# Approximate values from a learned model for real and hypothetical materials

Formula & Symmetry & Method & Bulk modulus B [GPa] \\
\hline
Co$_2$Ni$_2$Cu & R3m & ML-DFT-r2SCAN & 207 \\
Al$_6$Pt$_3$Re & P2$_1$/m & ML-DFT-r2SCAN & 168 \\
Ir$_2$Ga$_2$Ge & Pbcn & ML-DFT-r2SCAN & 179 \\
Ti$_5$Mn$_3$Fe$_6$Ge$_4$ & Fmm2 & ML-DFT-r2SCAN & 131 \\
MnPt$_5$As & P4/mmm & ML-DFT-r2SCAN & 211 \\
Lu$_5$Co$_5$Ni$_2$Os$_3$ & Imma & ML-DFT-r2SCAN & 154 \\
AcRhRuO6 & P312 & ML-DFT-r2SCAN & 137 \\
Pa3Cu2N5 & R-3m & ML-DFT-r2SCAN & 193 \\